## rhombohedral YGa3(BO3)4 (R32)
ML-HSE results
refractive index anisotropy (Δn): 0.08